Values estimated by a neural network for known or invented materials (not first-principles results):

Sn2Co3La (space group P6_3/mmc, no. 194)
functional: ML-r2SCAN meta-GGA
estimated energy band gap: 0.00 eV

film of crystalline LuNbN2 on HfSiO4
functional: ML-r2SCAN meta-GGA
remark: a learned potential made the glass
W_sep (unrelaxed): 1.42 J/m²

SnAl3Te5 (space group P21), neutral Sn vacancy, Sn-rich
functional: ML-r2SCAN+rVV10
formation enthalpy: 0.58 eV

germanium disulfide (space group P6_3/mmc, no. 194), point defect P_S
functional: ML-r2SCAN+rVV10 with HSE06 band edges
remark: further charges may be stable
(0/−) acceptor level above the valence band: 1.05 eV

amorphous germanium-phosphorus-tellurium-selenium (16 at.% Ge, 23 at.% P, 43 at.% Te and 18 at.% Se)
functional: ML-r2SCAN+rVV10
remark: a learned potential made the glass
formation energy: 0.07 eV atom⁻¹

Ga2O3 (01-12) [R-3c] covered by SrGa4 (112) [I4/mmm]
functional: ML-r2SCAN+rVV10
remark: this method failed a lab check
work per unit area to separate the interface into two free surfaces: 1.23 J/m²

iron diboride (space group P6/mmm, no. 191)
functional: ML-r2SCAN meta-GGA
electron-phonon resistivity at 300 K: 30.5 μΩ·cm

La2EuGe2S8 (space group Cc)
functional: ML-r2SCAN+rVV10
electron effective mass m*: 1.90 m_0